Rough figures, taken from calculations and perturbed at random.

With the approximate DFT (r2SCAN) functional, the activation barrier for 3D migration (upper bound) for migration of the C interstitial in zirconium orthosilicate (ZrSiO$_4$) (I4$_1$/amd, #141, zircon-type, doubly negative) works out to about 1.85 eV.
Note that the approximate DFT (r2SCAN) upper bound on the migration barrier in the (0 1 0) plane for migration of the Co interstitial in ordered Hf$_{0.5}$Zr$_{0.5}$O$_2$ (Pc, #7, ordered ferroelectric, net charge 0, unpaired electrons: 1) is 1.36 eV.
Within approximate DFT (r2SCAN), the upper bound on the migration barrier in the (1 0 0) plane for vacancy-mediated Ti diffusion on the Zr sublattice in zirconium dioxide (ZrO$_2$) (P2$_1$/c, #14, monoclinic, net charge -4) comes to about 2.05 eV.
For reference, the approximate DFT (r2SCAN) upper bound on the migration barrier in the (0 1 0) plane for migration of the Al interstitial in ordered Hf$_{0.5}$Zr$_{0.5}$O$_2$ (Pc, #7, ordered ferroelectric, triply positive) is 3.02 eV.
The approximate DFT (r2SCAN) prediction for the activation barrier for 3D migration (upper bound) of W migration by the interstitial mechanism in GaN (P63mc, wurtzite, charge +3, unpaired electrons: 1) is about 1.7 eV.
Q: What is the approximate DFT (r2SCAN) upper bound on the migration barrier in the (1 0 0) plane for vacancy-mediated C diffusion on the O sublattice in zirconium dioxide (ZrO$_2$) (P2$_1$/c, #14, monoclinic, net charge 0)? A: about 2.36 eV.
At the approximate DFT (r2SCAN) level, the activation barrier for 3D migration (upper bound) for migration of the La interstitial in yttrium oxyfluoride (YOF) (R$\bar{3}$m, #166, rhombohedral, triply positive) (remark: In r2SCAN the search met a form with two or more host atoms on other elements' sites, 3.7 eV under the path's top) is about 4.4 eV.
